- BaLi2GeS4 (space group I222, no. 23): ML-r2SCAN+rVV10 shear modulus μ 21.2 GPa
- CdLa on amorphous HfO2: ML-DFT-r2SCAN (remark: a learned potential made the glass; this method failed a lab check) effective metal work function 3.30 eV